Rough figures, taken from calculations and perturbed at random.

As for the Sc–vacancy pair moving on the Ga sublattice in GaAs (F-43m, zinc-blende, triply negative), the highest transition state energy for dopant hopping with approximate HSE06 comes out at 0.56 eV.
The table lists the approximate HSE06 + spin-orbit coupling conduction-band edge of the second layer above that of the first layer for AlAs0.375Sb0.625/In0.125Al0.875As0.9375Sb0.0625 on InP(001) as about -0.15 eV.
Result for Cu on Ga's site next to Se on As's site in zinc-blende GaAs (F-43m), approximate HSE06 level, pairing energy (neutral defects, energy cost of separating the pair): about 1.42 eV.
The valence-band edge of the first layer above that of the second layer for Al<sub>0.25</sub>Ga<sub>0.75</sub>As/AlAs<sub>0.9375</sub>P<sub>0.0625</sub>, coherently strained to (110)-oriented AlAs<sub>0.9375</sub>P<sub>0.0625</sub>, according to approximate HSE06 + spin-orbit coupling, is about 0.22 eV.
Note that the approximate r²SCAN Gibbs energy of GB segregation for Co-doped Al at 850 K is -0.67 eV.
This section concerns R-3 MnTiO3(0001) on Fm-3m Rb2Te(111), whose valence-band edge of the film above that of the substrate in approximate r2SCAN+rVV10 with HSE06 band edges is -1.10 eV.
For a system consisting of the O vacancy complexed with a N-for-O substitution (VO–NO) in sapphire (Al<sub>2</sub>O<sub>3</sub>), the approximate r²SCAN lowest energy found at a separation of 3.79 Å relative to the nearest-neighbor pair (charge state +1) is 0.42 eV.
For a MoS<sub>2</sub>/GaSe van der Waals heterostructure (remark: this method failed a lab check: barrier for holes), we find the approximate r2SCAN+rVV10 with HSE06 band edges valence-band edge of the bottom layer above that of the top layer to be about 0.1 eV.
Within the approximate r²SCAN approximation, the metastable (-/2-) defect level above the top of the valence band for a Cu interstitial complexed with a Ga-for-Si substitution (Cu<sub>i</sub>–Ga<sub>Si</sub>) in alpha-quartz SiO<sub>2</sub> (P3<sub>2</sub>21) (remark: the host may rearrange around Ga_Si–Cu_i(-2)) takes the value 4.9 eV.
Evaluating the vacancy formation energy E<sub>f</sub> for the Pt–vacancy pair moving on the Cu sublattice in Cu (Fm-3m, fcc) with approximate r²SCAN gives 1.3 eV.
